Machine-learning estimates for possibly hypothetical materials:

Crystal & Symmetry & Functional & Maximum e_31,f [C/m2] \\
\hline
ordered Mg0.5Hg0.25Cd0.25Se & No. 121 & ML-r2SCAN+rVV10 and r2SCAN & 0.305 \\
CoInSeO6 & No. 149 & ML-r2SCAN+U & 0.37 \\
ordered AgInTe0.5Se1.5 & No. 5 & ML-r2SCAN+rVV10 and r2SCAN & 0.289 \\
Zr9VO20 & No. 1 & ML-r2SCAN+U and HSE06 & 0.62 \\
In5As3Se3 & No. 25 & ML-r2SCAN+rVV10 and r2SCAN & 0.224 \\
ordered MgTe0.2Se0.8 & No. 156 & ML-r2SCAN+rVV10 and r2SCAN & 0.38 \\
PdSnSe & No. 198 & ML-r2SCAN & 0.132 \\
Ti2Mn2CoIrSi2 & No. 9 & ML-r2SCAN & 0.92 \\
MnCrAsO6 & P42nm & ML-r2SCAN+U and HSE06 & 0.173 \\
Ca3YO3N & I-42m & ML-r2SCAN & 0.71 \\
Al4Sb3As & P-43m & ML-r2SCAN+rVV10 and r2SCAN & 0.085 \\
Ga2SbAs & I-42d & ML-r2SCAN+rVV10 and r2SCAN & 0.279 \\
PdBaS & No. 198 & ML-r2SCAN & 0.245 \\
CaHAsO4 & No. 1 & ML-r2SCAN & 0.228 \\
BeMgSi2As4 & No. 82 & ML-r2SCAN & 0.094 \\
Mn2FeAsO6 & R3 & ML-r2SCAN+U and HSE06 & 0.91 \\